Predictions of a model fitted to DFT for known or invented materials (not first-principles results).

Crystal  Symmetry  Case  Method  Remark  Result
Ti$_3$NiPt$_2$Ga$_2$Al  Amm2  -  ML-DFT (r2SCAN)  -  plasma frequency 1.85 eV
Mg2Nb2O7  C2/m  neutral O vacancy, O-rich  ML-hybrid DFT (HSE06)  -  formation enthalpy 5.52 eV
β-Al$_{0.25}$In$_{0.25}$Ga$_{1.5}$O$_3$/β-AlGaO$_3$ on a (010) β-Lu$_2$O$_3$ substrate  -  -  an ML model of a dielectric-dependent hybrid+SOC  this method failed a lab check  conduction band offset ΔE$_c$ (positive if lower in β-Al$_{0.25}$In$_{0.25}$Ga$_{1.5}$O$_3$) 1.03 eV
GaN(100) (F$\bar{4}$3m)/MgB$_4$(101) (Pnma) heterojunction  -  -  ML-r2SCAN+rVV10 with HSE06 band edges  -  valence band offset ΔE$_v$ (positive if lower in MgB$_4$) -2.37 eV